# Approximate values from a learned model for materials that may not exist (not first-principles results)

orthorhombic Ti3MnC (Cmcm)
functional: ML-r2SCAN
mean sound speed: 4.36 km/s

rhombohedral Ti2ThAl3 (R-3m)
functional: ML-r2SCAN
interband ε2 (0.5 eV): 61

RbTaSe2 (P63/mmc)
functional: ML-HSE06
volume: 24.2 Å³/atom

orthorhombic CaLa2Mg2Mn2 (Pmma)
functional: ML-r2SCAN
permittivity at 633 nm (ε2): 15.3

PH4LiF2 (Pnma), interstitial F
functional: ML-HSE06
remark: further charges may be stable
transition level below conduction band (+1/0): 6.29 eV

Fe2IrZn6 (P-3m1)
functional: ML-r2SCAN
highest plasma frequency: 3.96 eV

monoclinic DyAg(C2O4)(SO4)·H2O (C2/m)
functional: ML-r2SCAN+rVV10
distance to the next conduction band: 0.06 eV

monoclinic Ba7Sr5 (C2/m)
functional: ML-r2SCAN
interband ε2 (1.25 eV): 18.2

tetragonal ordered CaTe0.2Se0.8 (I4/mmm)
functional: ML-r2SCAN
net moment: 0.000 μB/atom

Sr3Al5 (Cmcm)
functional: ML-r2SCAN
interband ε2 (0.75 eV): 25.8

monoclinic Hg4RhF7 (C2/m)
functional: ML-r2SCAN + spin-orbit coupling
valence spin splitting coefficient α: 0.0000 eV Å

monoclinic In16NbSi15O48 (Pm)
functional: ML-r2SCAN
density: 5.03 g/cm³

orthorhombic Sr6Ag(TiN2)2N3 (P2_12_12)
functional: ML-r2SCAN
elastic constant (C11): 138 GPa

orthorhombic ScTaO4 (Pnc2)
functional: ML-r2SCAN
Debye temperature: 509 K

Nb3ZrIn12 (P4/mmm)
functional: ML-r2SCAN
rms Fermi velocity: 5.67 ×10⁵ m/s

Cs8HfO4 (I4/mcm)
functional: ML-r2SCAN
density: 3.25 g/cm³